Properties predicted by machine learning for known or invented materials (not first-principles results)

crystal & space group & system & method & E$_{vac}$ − E$_{VBM}$ [eV] \\
\hline
N5 Sc4 Y1 & No. 87 & (301) facet & ML-r2SCAN meta-GGA & 3.53 \\
Gd1 P2 S6 Tl1 & No. 4 & (100) facet & ML-r2SCAN+rVV10 & 6.01 \\
C2 Cd1 Cs2 O6 & No. 166 & (0001) facet & ML-r2SCAN meta-GGA & 3.71 \\
Ca2SnS4 & I-42d & (100) surface & ML-r2SCAN meta-GGA & 5.92 \\
Mg1 O5 Ra4 & No. 87 & (120) facet & ML-r2SCAN meta-GGA & 2.83 \\
C$_3$H$_{14}$F$_5$N & No. 2 & (01$\bar{1}$) facet & ML-r2SCAN+rVV10 & 8.39 \\
KPa3O8 & R-3m & (0001) surface & ML-r2SCAN+rVV10 & 3.61 \\
(NH4)2B12H12 & Fm-3 & (201) surface & ML-r2SCAN meta-GGA & 7.42 \\
C1 Ga1 Li1 O4 & No. 74 & (110) facet & ML-r2SCAN meta-GGA & 6.65 \\
H1 Mo2 O4 & No. 1 & ($\bar{1}$11) facet & ML-r2SCAN meta-GGA & 4.53 \\
Hf3 O4 S2 & No. 139 & (001) facet & ML-r2SCAN meta-GGA & 7.04 \\
Ge2Sb2Se5 & P-3m1 & (01-12) surface & ML-r2SCAN meta-GGA & 4.84 \\